Surrogate-model predictions

{"formula": "monoclinic hafnium oxide", "case": "hafnium-site titanium next to an interstitial vanadium atom", "xc": "ML-estimated hybrid DFT (HSE06)", "binding energy Eb for (Ti_Hf–vanadiumᵢ)[4+] from Ti_Hf[+] + vanadiumᵢ[3+] (> 0 is attractive) [eV]": 0.2}